A fitted model's guesses for real and hypothetical materials (not first-principles results)

## Cs$_2$ThSnTe$_4$ (cesium thorium tin telluride) [P2/m]
ML-HSE06 results
predicted band gap: 1.40 eV

## Mo3Al8Ru [P3m1]
ML-HSE06 results
predicted band gap: 0.00 eV

## NdAc7O8Te4 [P21/m]
ML-HSE06 results
remark: 4f levels left out
predicted band gap: 2.75 eV

## CsCu$_2$SbBr$_6$ [C2]
ML-HSE06 results
predicted band gap: 2.77 eV

## CsYbCoS$_3$ (cesium ytterbium cobalt sulfide) [Cmcm]
ML-HSE06 results
predicted band gap: 1.74 eV

## Ca$_2$MgP$_2$ (calcium magnesium phosphide) [P2$_1$/c]
ML-HSE06 results
predicted band gap: 2.23 eV

## potassium magnesium hydride [Pnma]
ML-HSE06 results
predicted band gap: 4.30 eV

## Sn5Te4I [I4/m]
ML-HSE06 results
predicted band gap: 0.00 eV

## AlRu$_2$O$_6$ (aluminum ruthenium oxide) [P$\bar{6}$2m]
ML-HSE06 results
predicted band gap: 0.00 eV

## Ba$_2$Nb$_3$Zn$_4$Rh$_3$O$_{18}$ [P2/c]
ML-HSE06 results
predicted band gap: 3.03 eV

## Sr$_2$V$_{10}$SbP$_9$ [Cm]
ML-HSE06 results
predicted band gap: 0.00 eV

## Ag$_4$SnSi$_3$ (silver tin silicide) [Pmm2]
ML-HSE06 results
predicted band gap: 0.00 eV